Approximate values from a learned model for materials that may not exist (not simulated directly)

We ran ML-r²SCAN+rVV10 with HSE06 band edges on the 1L ZrNCl/Ag(100) interface (remark: this method failed a lab check) and found that its electron barrier height is 0.11 eV.
When the 1L MoTe$_2$/VS$_2$ interface is calculated with ML-r²SCAN+rVV10 with HSE06 band edges (remark: this method failed a lab check), the electron barrier height is 1.30 eV.
When the 1L GaSe/PtTe$_2$ interface is calculated with ML-r²SCAN+rVV10 with HSE06 band edges (remark: this method failed a lab check), the electron barrier height is 0.98 eV.
When the 1L ZrNCl/ZrTe$_2$ interface is calculated with ML-r²SCAN+rVV10 with HSE06 band edges (remark: this method failed a lab check), the electron barrier height is 0.40 eV.